# Estimates from a network trained on simulations for possibly hypothetical materials

1. ordered Zr₀.₈₇₅Ti₀.₁₂₅OSe (R3, no. 146): ML-r2SCAN meta-GGA electronic permittivity 9.4
2. Ag₂KO₆V₃ (Ibam, no. 72): ML-r2SCANh electronic permittivity 5.69